Estimates from a network trained on simulations for materials that may not exist (not calculations)

rhombohedral V2RhC (10-14) surface in R3m by ML-RPBE => adsorption energy of atomic oxygen at the GGA-RPBE level -1.88 eV
hexagonal LaPrSnPtAu (10-12) surface in P63mc by ML-RPBE => adsorption energy of atomic carbon at the GGA-RPBE level 2.89 eV
tetragonal Ni2Pd3Be3 (111) surface in P4/mmm by ML-RPBE => adsorption energy of atomic oxygen at the GGA-RPBE level -0.70 eV
SrAl2C2 in P63/mmc, (10-12) surface by an ML model of the study of adsorption in HSE06 (starting from r²SCAN's structures) => S adsorption energy (HSE06) -2.18 eV
face-centered cubic Zn (111) surface by ML-RPBE => adsorption energy of atomic hydrogen at the GGA-RPBE level 0.61 eV
Ga15PtTe16 in I-42m, (110) surface by ML-r2SCAN => *OH adsorption energy ΔE from r2SCAN -0.42 eV
Ag2ZnBe3Al2Te8 in P1, (010) surface by ML-r2SCAN => E_ads(O) from r2SCAN 0.20 eV
rhombohedral F5Pt2 (01-18) surface in R-3m by an ML model of the study of adsorption in HSE06 (starting from r²SCAN's structures) => adsorption energy E_ads of NH3 calculated with the HSE06 hybrid functional -1.65 eV
rhombohedral SbSe2 (01-18) surface in R-3m by ML-RPBE => *OH adsorption energy ΔE from RPBE 0.78 eV
monoclinic YCu4Au3O12 (001) surface in P2 by ML-r2SCAN => *H2O adsorption energy ΔE from r2SCAN -1.09 eV
rhombohedral Mg2Al6B2C5 (10-11) surface in R-3c by ML-r2SCAN => *N2 adsorption energy ΔE from r2SCAN -0.88 eV
monoclinic TiNi4Ga (11-4) surface in C2/m by an ML model of the study of adsorption in HSE06 (starting from r²SCAN's structures) => S adsorption energy (HSE06) -2.43 eV
cubic ScTa4ZnIr5Pd3 (210) surface in F-43m by ML-r2SCAN => E_ads(H) from r2SCAN -0.80 eV
La5AlZn3Cu5 in Fmmm, (001) surface by ML-RPBE => adsorption energy of atomic sulfur at the GGA-RPBE level -2.97 eV
monoclinic Y5Mg (31-1) surface in Cm by ML-RPBE => adsorption energy of atomic hydrogen at the GGA-RPBE level -1.00 eV
Ti4AlN3 in P63/mmc, (0001) surface by an ML model of the study of adsorption in HSE06 (starting from r²SCAN's structures) => H adsorption energy (HSE06) -1.53 eV
tetragonal Ba3ReN4H (001) surface in I4/mcm by an ML model of the study of adsorption in HSE06+D4 (starting from r²SCAN's structures) => HSE06-D4 Ead of H -0.11 eV
triclinic C9H16B9NO (01-2) surface in P-1 by an ML model of the study of adsorption in HSE06 (starting from r²SCAN's structures) => F adsorption energy (HSE06) 0.85 eV
rhombohedral Pd2Pt5Hg2Ni4Te2 (0001) surface in R-3m by ML-RPBE => adsorption energy of atomic oxygen at the GGA-RPBE level 2.72 eV
hexagonal TbPt4Ag (11-21) surface in P-6m2 by an ML model of the study of adsorption in HSE06 (starting from r²SCAN's structures) => H adsorption energy (HSE06) -0.87 eV
cubic CuNi2Pb (111) surface in Fm-3m by ML-RPBE => adsorption energy of atomic nitrogen at the GGA-RPBE level 0.53 eV
SrCu2Al3 in P6/mmm, (0001) surface by an ML model of the study of adsorption in HSE06 (starting from r²SCAN's structures) => S adsorption energy (HSE06) -2.50 eV
trigonal Sc2CrC3 (10-12) surface in P-3m1 by an ML model of the study of adsorption in HSE06 (starting from r²SCAN's structures) => H adsorption energy (HSE06) -1.20 eV
rhombohedral CaNiRu3O8 (0001) surface in R-3m by an ML model of the study of adsorption in HSE06 (starting from r²SCAN's structures) => H adsorption energy (HSE06) -0.74 eV
trigonal Mg2VRh5P2 (11-20) surface in P-3 by ML-RPBE => adsorption energy of atomic sulfur at the GGA-RPBE level -1.94 eV
hexagonal HgIrGe (11-21) surface in P-62m by ML-RPBE => adsorption energy of atomic hydrogen at the GGA-RPBE level -0.39 eV
tetragonal Cu3Al (001) surface in I4/mmm by ML-r2SCAN => *H2O adsorption energy ΔE from r2SCAN -0.44 eV
Cu3TaTe2Se2 in Cmm2, (021) surface by ML-RPBE => *CO adsorption energy ΔE from RPBE -0.92 eV
orthorhombic Nb2N3 (100) surface in Pnma by ML-r2SCAN => *OH adsorption energy ΔE from r2SCAN -0.57 eV
WS7 in Fm-3m, (111) surface by ML-r2SCAN => E_ads(S) from r2SCAN 0.20 eV
Fe3Co3Si2 in R3m, (11-23) surface by ML-r2SCAN => E_ads(S) from r2SCAN -2.51 eV
Zn2In6As4Pd5Se6 in P63/mmc, (30-31) surface by ML-r2SCAN => E_ads(Cl) from r2SCAN -0.98 eV